Estimates, from a fitted model

# ML-estimated χ [eV]; ML-estimated band gap [electron volts]; ML-estimated shear modulus [gigapascals]
FeICl₆: 5.26 2.00 6.9
Rb₃Ba₃CBr₄Cl₉: 1.52 5.76 7.9
cubic ZrSnH₆Br₃N (Pm-3m, #221): 3.46 2.42 8.8
Ba₄CeZn₂Sb₅: 2.75 0.37 22.2
Si₀.₉₅Pb₀.₀₅: 4.14 0.70 53
N₀.₄C₀.₆: 2.50 4.59 19.7
TlH₁₂C₄N₅F₄: 2.39 4.49 6.7
monoclinic GaBiB₂S₆ (P2₁/m, #11): 3.81 2.15 17.9
SnH10CN2F4: 2.02 5.23 8.0
Na₆ZrSnNCl₃: 1.82 1.57 17.1